Estimated by a model fitted to DFT

{"compound": "bulk 2H-WSe₂", "system": "Bi diffusing interstitially, neutral", "method": "ML-estimated DFT-r2SCAN", "migration barrier [eV]": 1.44}
{"compound": "HfO2", "space_group": "Pca21", "system": "C migration by the interstitial mechanism, polar orthorhombic, charge +2", "method": "ML-predicted DFT-HSE06", "migration barrier [eV]": 1.13}